ML estimates for materials that may not exist (not first-principles results):

[ML-DFT-r2SCAN] Zr2SiO6 (P4_2/mnm, #136), temperature: 300: lattice contribution to the thermal conductivity at 300 K (directional average, single isotope per element, r2SCAN + BTE) = 7 W m-1 K-1
[ML-r2SCAN+U] 6H-Ba3Fe2WO9, at T = 300 K: kL (no isotope scattering) = 4 W m-1 K-1
[ML-DFT-r2SCAN] PdThO4 (P3, #143), temperature: 300: lattice contribution to the thermal conductivity at 300 K (directional average, single isotope per element, r2SCAN + BTE) = 7 W m-1 K-1
[ML-DFT-r2SCAN] WMo3Se4S4 (P3m1, #156), at T = 300 K: kL (no isotope scattering) = 61 W m-1 K-1
[ML-r2SCAN+rVV10] Ba5Al2S8 (Cmce), at 300 K: kL (no isotope scattering) = 1.1 W m-1 K-1
[ML-DFT-r2SCAN] NaBaHgSb (P4/nmm, #129), temperature: 300: lattice contribution to the thermal conductivity at 300 K (directional average, single isotope per element, r2SCAN + BTE) = 0.6 W m-1 K-1
[ML-DFT-r2SCAN] KNaTiO3 (C2/c, #15), at T = 300 K: kL (no isotope scattering) = 4 W m-1 K-1
[ML-DFT-r2SCAN] LiBiS2 (I4_1/amd, #141), at T = 300 K: kL (no isotope scattering) = 1.6 W m-1 K-1
[ML-DFT-r2SCAN] RbKAgO(NO3) (P-1, #2), temperature: 300: lattice contribution to the thermal conductivity at 300 K (directional average, single isotope per element, r2SCAN + BTE) = 0.7 W m-1 K-1
[ML-DFT-r2SCAN] ZnAlSe2 (I-42d, #122), temperature: 300: lattice contribution to the thermal conductivity at 300 K (directional average, single isotope per element, r2SCAN + BTE) = 11 W m-1 K-1
[ML-DFT-r2SCAN] Y2Ge2O7 (P41212), temperature: 300: lattice contribution to the thermal conductivity at 300 K (directional average, single isotope per element, r2SCAN + BTE) = 5 W m-1 K-1
[ML-r2SCAN+rVV10] K2LaInSn2O8 (C2, #5), at T = 300 K: kL (no isotope scattering) = 4 W m-1 K-1
[ML-r2SCAN+rVV10] Al2PoSe2 (I4_1md, #109), at T = 300 K: kL (no isotope scattering) = 4 W m-1 K-1
[ML-DFT-r2SCAN] Sr4Zn2Si7O20 (P21/c), temperature: 300: lattice contribution to the thermal conductivity at 300 K (directional average, single isotope per element, r2SCAN + BTE) = 1.5 W m-1 K-1
[ML-DFT-r2SCAN] HgSc2O4 (Fd-3m, #227): lattice contribution to the thermal conductivity at 300 K (directional average, single isotope per element, r2SCAN + BTE) = 5 W m-1 K-1
[ML-DFT-r2SCAN] MgCaS2 (R-3, #148), at T = 300 K: kL (no isotope scattering) = 6 W m-1 K-1